Estimates, from a fitted model

For each compound: ML-estimated thermal expansion coefficient α [ppm/K]; ML-estimated highest phonon frequency ω_max [cm⁻¹]; ML-estimated Young's modulus [gigapascals]
NbFe11Nd: 10.4 343 172
Ca3Cr2Si3S12: 11.2 553 73
MgCs2O2: 21.1 519 41.1
C2/m Rb2Zr6O13: 8.1 825 158
RbYbW2O8: 10.2 944 131
TaTlOBr4: 25.8 606 26.5
In2Ti3Ca3Cl24: 22.0 389 23.3
LiIn0.05Ga0.95Te2: 10.4 343 33.5